Formula, Symmetry, Method, Remark, Highest phonon wavenumber at q = 0 (without LO–TO splitting) [cm^-1]
Zr5TaC6, C2/m, ML-r2SCAN, without LO-TO splitting, 694
Sc3Pd5In, P63/mcm, ML-r2SCAN, without LO-TO splitting, 247
Ca2SbTcO6, P21/c, ML-r2SCAN+U, without LO-TO splitting, 723
TbHO, F-43m, ML-r2SCAN, without LO-TO splitting, 1041
ordered LaIn1.5Al0.5N3, P1, ML-PBEsol, without LO-TO splitting, 663
SrZr2O5, Pnma, ML-r2SCAN, without LO-TO splitting, 790
Ta2Sb3As3O20, P-1, ML-r2SCAN+rVV10, without LO-TO splitting, 966
GeVO4, I41/amd, ML-r2SCANh, without LO-TO splitting, 897
ordered MnTe0.25S0.75, P2/m, ML-r2SCAN, without LO-TO splitting, 280
Na3Y2BiSe6, C2/m, ML-r2SCAN+rVV10, without LO-TO splitting, 211
Ca2BiAlO6, P21/c, ML-r2SCAN, without LO-TO splitting, 694
Ba2NbMo3RuO15, P2/m, ML-r2SCAN+U, without LO-TO splitting, 941